Estimates, from a fitted model

For each compound: ML-estimated high-frequency dielectric constant; ML-estimated melting point [K]
V2W2O11: 4.97, 1200
CaZn2Bi2Sb2P2: 16.8, 940
BaZnSnSe4: 5.7, 1300
BaBr5Gd: 3.74, 950
Ge0.15Si0.85C: 6.6, 2600
Sr9SnSe6S4: 5.1, 1800
TlInGeSe4: 7.2, 880
SbP: 23.7, 920
Na2V3GaO10: 3.63, 1000
Sr6NiIr3O13: 6.0, 1700
TlEr0.05Y0.95Se2 (space group C2/c): 7.7, 1500
RbCaFeWS6: 5.3, 1100
Sr2HfMnS6: 6.9, 1600
CsBi(SO4)2: 3.09, 1000
Ba4EuPd3I2O7: 5.3, 1700
Ca9Cr5O18: 4.99, 2100
MnFeCuF8: 2.69, 900
Al2FeS4: 5.9, 1500
Ba4As1.25P0.75O: 7.5, 1500
Sr4SbAsO: 7.1, 1700
NaAl3CuO6: 2.91, 1800
Pb1.83Mg0.77Nb1.23O6.39: 5.5, 1500
Sn2P3: 14.3, 880
In0.59Ga0.41N: 6.0, 1700